# Approximate values from a learned model for possibly hypothetical materials (not first-principles results)

At the ML-HSE06 hybrid DFT level, monoclinic C<sub>4</sub>La<sub>5</sub>InO<sub>9</sub> (#14) shows a predicted energy gap of 1.92 eV.
According to ML-HSE06+D3, rhombohedral Si<sub>12</sub>TeS<sub>23</sub> (#146) has a predicted energy gap of 3.10 eV.
At the ML-HSE06 hybrid DFT level, triclinic Th<sub>5</sub>N<sub>4</sub>H<sub>8</sub> (#2) shows a predicted energy gap of 2.34 eV.
According to ML-HSE06 hybrid DFT, RbIBr2 (R-3m) has a predicted energy gap of 2.88 eV.
According to ML-HSE06 hybrid DFT, orthorhombic antimony(III) phosphate (#62) has a predicted energy gap of 5.52 eV.
At the ML-HSE06 hybrid DFT level, triclinic C<sub>6</sub>H<sub>5</sub>N<sub>3</sub>O<sub>4</sub> (#2) shows a predicted energy gap of 3.15 eV.
According to ML-HSE06 hybrid DFT, monoclinic CuCrRuO<sub>6</sub> (#9) has a predicted energy gap of 1.25 eV.
At the ML-HSE06 hybrid DFT level, Li8MgCd5Sb2O15 (P4bm) shows a predicted energy gap of 2.56 eV.
According to ML-HSE06 hybrid DFT, Ag3Zn4Al4 (P-1) has a predicted energy gap of 0.00 eV.
At the ML-GW (G0W0 from r2SCAN) level, monoclinic Li<sub>2</sub>Ni<sub>3</sub>O<sub>2</sub>F<sub>4</sub> (#12) shows a predicted energy gap of 4.88 eV.
According to ML-HSE06 hybrid DFT, orthorhombic BaCa<sub>23</sub>Sn<sub>4</sub>O<sub>32</sub> (#65) has a predicted energy gap of 4.51 eV.
At the ML-HSE06 hybrid DFT level, rhombohedral Cd<sub>15</sub>Tm<sub>16</sub>ScO<sub>48</sub> (#146) (remark: 4f levels left out) shows a predicted energy gap of 0.03 eV.
According to ML-HSE06 hybrid DFT, triclinic Sr<sub>2</sub>Ge<sub>4</sub>O<sub>11</sub> (#2) has a predicted energy gap of 4.47 eV.
According to ML-HSE06 hybrid DFT, V3In2MoBr4F10 (Pmmn) has a predicted energy gap of 1.34 eV.
According to ML-HSE06 with spin-orbit coupling, triclinic BaCuInS<sub>3</sub> (#2) has a predicted energy gap of 1.79 eV.
At the ML-HSE06 hybrid DFT level, monoclinic LaBiSe<sub>3</sub> (#11) shows a predicted energy gap of 1.55 eV.
According to ML-G0W0 with spin-orbit coupling, cubic BaNaI<sub>3</sub> (#225) has a predicted energy gap of 5.50 eV.
According to ML-HSE06 hybrid DFT, rhombohedral CsSr<sub>3</sub>NpO<sub>6</sub> (#167) has a predicted energy gap of 2.98 eV.
At the ML-HSE06 hybrid DFT level, monoclinic IrGe<sub>7</sub>O<sub>16</sub> (#5) shows a predicted energy gap of 2.31 eV.
At the ML-HSE06 hybrid DFT level, tetragonal Hf<sub>3</sub>IrC (#89) shows a predicted energy gap of 0.00 eV.
According to ML-HSE06 hybrid DFT, trigonal ScAl<sub>3</sub>Se<sub>6</sub> (#163) has a predicted energy gap of 2.78 eV.
At the ML-HSE06 hybrid DFT level, tetragonal ScIr<sub>2</sub>Si<sub>2</sub> (#139) shows a predicted energy gap of 0.00 eV.
At the ML-HSE06 hybrid DFT level, monoclinic ZnAlMoS<sub>4</sub> (#8) shows a predicted energy gap of 1.93 eV.
According to ML-HSE06 hybrid DFT, cubic ZrSbCuGa (#216) has a predicted energy gap of 0.00 eV.